Estimated by a model fitted to DFT

When the As–Te complex (As_{Hf}–Te_{O}) in monoclinic HfO2 is calculated with surrogate DFT-HSE06, the association energy for Fermi level at the host's own trapped hole's level (positive means attraction) is -0.86 eV.

We ran ML-DFT-r2SCAN on I interstitial migration in Si (charge state +3) and found that its migration barrier is 1.98 eV.

When the Au–Mg complex (Au_{C}–Mg_{Si}) in 4H-SiC (#186) is calculated with ML-DFT-HSE06, the association energy for p-type limit, E_F = E_v (positive means attraction) is 2.11 eV.

We ran ML-estimated DFT-HSE06 on the Mn–Ni complex (Mn_{i}–Ni_{i}) in gallium nitride GaN (remark: shallow levels aren't counted) and found that its (+/0) level relative to the valence band maximum is 2.36 eV.

When Li on Al's site next to Mn on Al's site in wurtzite AlN (P63mc) is calculated with ML-estimated DFT-HSE06 (remark: shallow levels aren't counted), the (2+/+) level relative to the valence band maximum is 0.15 eV.

We ran ML-estimated DFT-HSE06 on the Be–Li complex (Be_{Al}–Li_{Al}) in alpha-Al2O3 and found that its association energy for (Be_{Al}–Li_{Al}) (q = -2) formed from Be_{Al} (q = -1) + Li_{Al} (q = -1) (positive means attraction) is 0.16 eV.